Estimates from a network trained on simulations for materials that may not exist

Formula, Method, Remark, Result
β-AlGaO3/β-Ga2O3 on β-AlIn0.5Ga0.5O3(001), an ML model of a dielectric-dependent hybrid with spin–orbit coupling, this method failed a lab check, valence band lineup (β-AlGaO3 measured from β-Ga2O3) -0.09 eV
LaGa0.5Sc0.5O3/CaHf0.25Ti0.75O3 on BiAl0.25Sc0.75O3(001), an ML model of a dielectric-dependent hybrid with spin–orbit coupling, this method failed a lab check, valence band lineup (LaGa0.5Sc0.5O3 measured from CaHf0.25Ti0.75O3) 0.05 eV
CaSnO3/Sr0.5Pb0.5ZrO3 heterojunction on a (001) BiScO3 substrate, an ML model of a dielectric-dependent hybrid with spin–orbit coupling, this method failed a lab check, valence band lineup (CaSnO3 measured from Sr0.5Pb0.5ZrO3) -1.66 eV
PbZr0.25Sn0.75O3/PbSnO3 heterojunction on a (001) SrHf0.5Sn0.5O3 substrate, an ML model of a dielectric-dependent hybrid with spin–orbit coupling, this method failed a lab check, valence band lineup (PbZr0.25Sn0.75O3 measured from PbSnO3) 0.04 eV
BiAl0.75Lu0.25O3/LaAl0.25In0.75O3 heterojunction on a (001) SrHfO3 substrate, an ML model of a dielectric-dependent hybrid with spin–orbit coupling, this method failed a lab check, valence band lineup (BiAl0.75Lu0.25O3 measured from LaAl0.25In0.75O3) 0.40 eV
Ba0.5Sr0.5Zr0.75Ti0.25O3/PbZr0.5Sn0.5O3 heterojunction on a (001) K0.5Ag0.5NbO3 substrate, an ML model of a dielectric-dependent hybrid with spin–orbit coupling, this method failed a lab check, valence band lineup (Ba0.5Sr0.5Zr0.75Ti0.25O3 measured from PbZr0.5Sn0.5O3) -0.91 eV
NaSbO3/Ba0.5Sr0.5TiO3 heterojunction on a (001) K0.5Na0.5TaO3 substrate, an ML model of a dielectric-dependent hybrid with spin–orbit coupling, this method failed a lab check, valence band lineup (NaSbO3 measured from Ba0.5Sr0.5TiO3) -1.00 eV
K0.5Ag0.5NbO3/NaNb0.5Sb0.5O3 on KTaO3(001), an ML model of a dielectric-dependent hybrid with spin–orbit coupling, this method failed a lab check, valence band lineup (K0.5Ag0.5NbO3 measured from NaNb0.5Sb0.5O3) 0.69 eV
K0.5Ag0.5SbO3/BiScO3 heterojunction on a (001) SrTiO3 substrate, an ML model of a dielectric-dependent hybrid with spin–orbit coupling, this method failed a lab check, valence band lineup (K0.5Ag0.5SbO3 measured from BiScO3) -0.49 eV
β-In0.5Ga1.5O3/β-AlIn0.25Ga0.75O3 on β-Ga2O3(010), an ML model of a dielectric-dependent hybrid with spin–orbit coupling, this method failed a lab check, valence band lineup (β-In0.5Ga1.5O3 measured from β-AlIn0.25Ga0.75O3) 0.11 eV
β-Al0.75In0.5Ga0.75O3/β-AlGaO3 heterojunction on a (001) β-Al0.5Ga1.5O3 substrate, an ML model of a dielectric-dependent hybrid with spin–orbit coupling, this method failed a lab check, valence band lineup (β-Al0.75In0.5Ga0.75O3 measured from β-AlGaO3) 0.32 eV
β-AlIn0.5Ga0.5O3/β-(Al0.75In0.25)2O3 heterojunction on a (−201) β-AlIn0.25Ga0.75O3 substrate, an ML model of a dielectric-dependent hybrid with spin–orbit coupling, this method failed a lab check, valence band lineup (β-AlIn0.5Ga0.5O3 measured from β-Al1.5In0.5O3) 0.29 eV
CaZr0.5Hf0.5O3/LaAl0.25Lu0.75O3 heterojunction on a (001) BaTi0.25Ge0.75O3 substrate, an ML model of a dielectric-dependent hybrid with spin–orbit coupling, this method failed a lab check, valence band lineup (CaZr0.5Hf0.5O3 measured from LaAl0.25Lu0.75O3) -0.95 eV
La0.5Bi0.5ScO3/KTaO3 heterojunction on a (001) AgTa0.75Nb0.25O3 substrate, an ML model of a dielectric-dependent hybrid with spin–orbit coupling, this method failed a lab check, valence band lineup (La0.5Bi0.5ScO3 measured from KTaO3) 1.13 eV
β-Al0.75In0.25GaO3/β-AlGaO3 on β-Al1.5Ga0.5O3(−201), an ML model of a dielectric-dependent hybrid with spin–orbit coupling, this method failed a lab check, valence band lineup (β-Al0.75In0.25GaO3 measured from β-AlGaO3) 0.34 eV
PbZr0.25Ti0.75O3/SrZr0.25Ti0.75O3 heterojunction on a (001) SrHf0.75Ti0.25O3 substrate, an ML model of a dielectric-dependent hybrid with spin–orbit coupling, this method failed a lab check, valence band lineup (PbZr0.25Ti0.75O3 measured from SrZr0.25Ti0.75O3) 0.85 eV